These calculated values have been blurred a little, so none is exact

According to approximate HSE, substitutional La on the Al site complexed with substitutional Hf on the Al site in α-aluminium oxide has an acceptor level (0/−) above E_v of 7.33 eV.
According to approximate r²SCAN, interstitial F (F_i) diffusion in WC-type tantalum mononitride (space group P-6m2, no. 187) (remark: In r2SCAN a form with the displaced host atom further from the guest, or the host further rearranged, lies up to 1.2 eV below the lowest compact form) has a migration energy (E_m) parallel to [0 0 1] of 3.71 eV.
According to approximate HSE, Mg on Al's site next to a vacancy of N in wurtzite AlN (space group P63mc) has an acceptor level (0/−) above E_v of 5.27 eV.
At the approximate HSE level, an interstitial F atom complexed with substitutional F on the O site in low quartz (silicon dioxide) (remark: F_i can rearrange into a lower defect) shows an association energy (> 0 is attractive) for Fermi energy at mid-gap of 3.06 eV.
At the approximate r²SCAN level, In migration by the vacancy mechanism in Ru (space group P63/mmc) (hcp, on Ru's site, paired with a vacancy of Ru) shows a 3D migration barrier of 2.55 eV.
According to approximate HSE, substitutional C on the O site in o-hafnium dioxide (space group Pca2_1, no. 29) has a double acceptor level (−/2−) above E_v of 2.99 eV.
At the approximate HSE level, interstitial O next to interstitial O in β-Si3N4 (space group P63/m) (remark: O_i–O_i(-4) may not be converged; O_i–O_i can rearrange into a lower defect) shows a transition level (2−/4−) above E_v of 4.07 eV.
According to approximate r²SCAN, interstitial O (O_i) diffusion in fluorite-type calcium difluoride (space group Fm-3m, no. 225) (-2 charge state) (remark: In r2SCAN a form with the displaced host atom further from the guest, or the host further rearranged, lies up to 0.1 eV below the lowest compact form) has a 3D migration barrier of 1.67 eV.
According to approximate HSE, Ru migration by the interstitial mechanism in TiO2 (space group P42/mnm) (rutile, charge +2) (remark: The test that the top is a first-order saddle didn't settle) has a migration energy (E_m) parallel to [0 0 1] of 3.53 eV.
At the approximate HSE level, an interstitial H atom complexed with a vacancy on the S sublattice in molybdenite (molybdenum(IV) sulfide) (space group P6_3/mmc, no. 194) shows an acceptor level (0/−) above E_v of 0.52 eV.
According to approximate HSE, substitutional P on the Ge site complexed with substitutional B on the Ge site in zinc blende Si0.5Ge0.5 (ordered alloy) has an association energy (> 0 is attractive) for Fermi energy at the valence band edge of 0.2 eV.
According to approximate HSE, substitutional Ga on the In site in bixbyite indium sesquioxide (space group Ia-3, no. 206) has a donor level (+/0) below E_c of 2.13 eV.
According to approximate HSE, N at a substitutional site complexed with Al at a substitutional site in C (carbon) (space group Fd-3m, no. 227) has a donor level (+/0) below E_c of 5.28 eV.
At the approximate HSE level, substitutional Cl on the C site complexed with antisite C on the Si sublattice in 4H-carborundum (remark: C_Si–Cl_C can rearrange into a lower defect) shows a double donor level (2+/+) above E_v of 2.37 eV.
At the approximate r²SCAN level, interstitial Al (Al_i) diffusion in ordered crystalline indium gallium zinc oxide (space group P2/m, no. 10) (+3 charge state) (remark: r2SCAN's barrier changed by +0.46 eV from the smaller supercell to the larger, so it may not be converged in the cell's size; In r2SCAN a form with the displaced host atom further from the guest, or the host further rearranged, lies up to 0.2 eV below the lowest compact form) shows a migration energy (E_m) parallel to [0 1 0] of 1.77 eV.
At the approximate HSE level, substitutional S on the O site complexed with substitutional N on the O site in wurtzite zinc(II) oxide (remark: N_O–S_O can rearrange into a lower defect) shows an association energy (> 0 is attractive) for N_O^{0} + S_O^{0} → (N_O–S_O)^{0} of 0.53 eV.
According to approximate HSE, Ge on Zr's site next to Mg on Zr's site in monoclinic ZrO2 (space group P21/c) (remark: the host may rearrange around Ge_Zr–Mg_Zr(0)) has a transition level (0/2−) above E_v of 2.25 eV.
According to approximate HSE, a vacancy on the Sn sublattice complexed with substitutional Nb on the Sn site in tetragonal rutile stannic oxide (remark: Nb_Sn–v_Sn can rearrange into a lower defect; v_Sn(-4) may not be converged; v_Sn can rearrange into a lower defect) has an association energy (> 0 is attractive) for Nb_Sn^{+} + V_Sn^{4-} → (Nb_Sn–V_Sn)^{3-} of 3.26 eV.
According to approximate HSE, substitutional Sb on the Ge site complexed with substitutional F on the O site in argutite (germanium oxide) has an association energy (> 0 is attractive) for Fermi energy at the valence band edge of -1.2 eV.
According to approximate HSE, a vacancy on the N sublattice complexed with substitutional In on the Ga site in wurtzite gallium(III) nitride (space group P6_3mc, no. 186) has an association energy (> 0 is attractive) for In_Ga^{0} + V_N^{3+} → (In_Ga–V_N)^{3+} of 0.01 eV.
At the approximate r²SCAN level, diffusion of the N_O-V_O complex in garnet Y3Al5O12 (space group Ia-3d, no. 230) (+1 charge state) shows a 3D migration barrier of 0.99 eV.
At the approximate HSE level, Sb at a substitutional site complexed with Sb at a substitutional site in diamond cubic elemental silicon shows an association energy (> 0 is attractive) for Fermi energy at mid-gap of -0.51 eV.
According to approximate r²SCAN, interstitial Si (Si_i) diffusion in orthorhombic yttrium trifluoride (space group Pnma, no. 62) (+4 charge state) (remark: 1 of the search's elastic bands or relaxations gave no result, which could hide a lower path) has a migration energy (E_m) parallel to [0 1 0] of 2.6 eV.
At the approximate HSE level, substitutional N on the As site complexed with antisite Ga on the As sublattice in zinc blende gallium(III) arsenide (remark: at or just beyond a band edge in HSE06) shows a double donor level (2+/+) above E_v of -0.18 eV.